amorphous Ni80Ti20 oxide was studied in ML-r2SCAN (remark: a learned potential made the glass), where its static dielectric constant equals 15.6.